Within ML-r2SCAN, TaGa3 (#221) is found to have a CIE 1976 lightness of 77.9. Mn2Co2NiIr2 (#186) was studied in ML-r2SCAN, where its CIE 1976 lightness equals 82.1. Within ML-r2SCAN, Mn5Rh (#123) is found to have a CIE 1976 lightness of 77.0. Within ML-r2SCAN, InTi9Al2 (#123) is found to have a CIE 1976 lightness of 79.3. Within ML-r2SCAN, Zr6Mo14P7N5 (Fmmm) is found to have a CIE 1976 lightness of 79.4. Within ML-r²SCAN+rVV10, La2MgCBi (#123) is found to have a CIE 1976 lightness of 69.1. YZn3Pd4 (#123) was studied in ML-r2SCAN, where its CIE 1976 lightness equals 78.3. Within ML-r2SCAN, Nb5GaAs2 (I4/mcm) is found to have a CIE 1976 lightness of 78.1. Within ML-r2SCAN, NbSi (#109) is found to have a CIE 1976 lightness of 76.0. La2PdAg (P4/mmm) was studied in ML-r2SCAN, where its CIE 1976 lightness equals 75.8. TiTaBi2 (#129) was studied in ML-r²SCAN+rVV10, where its CIE 1976 lightness equals 77.7. Within ML-r2SCAN, CaAlB14 (#74) is found to have a CIE 1976 lightness of 55.1. Within ML-r2SCAN, Ti4TaN2Sb (#187) is found to have a CIE 1976 lightness of 79.6. Within ML-r2SCAN, Li2Ti5Al5Sn2Au2 (#156) is found to have a CIE 1976 lightness of 75.6. Within ML-r2SCAN, Co3Ni (#139) is found to have a CIE 1976 lightness of 83.7. Within ML-r2SCAN, V6WCd (#65) is found to have a CIE 1976 lightness of 79.1. Within ML-r2SCAN, Rh9InSb2 (#123) is found to have a CIE 1976 lightness of 85.6. Within ML-r2SCAN, Ni2Co2Ti (#127) is found to have a CIE 1976 lightness of 82.5. Within ML-r2SCAN, Ba2Sc3ZnPd11 (#166) is found to have a CIE 1976 lightness of 78.6. Within ML-r2SCAN, Sc5Mn4Cu (#123) is found to have a CIE 1976 lightness of 70.2. Ca3PtAu3 (#12) was studied in ML-r2SCAN, where its CIE 1976 lightness equals 74.2. Within ML-r2SCAN, La9Zr6Ag6Pd20Pt4 (#12) is found to have a CIE 1976 lightness of 75.4. Ta3Ag6Sn2Se13 (#113) was studied in ML-r²SCAN+rVV10, where its CIE 1976 lightness equals 60.9. Within ML-r2SCAN, Sr3Hf8Pd9 (P6122) is found to have a CIE 1976 lightness of 75.5.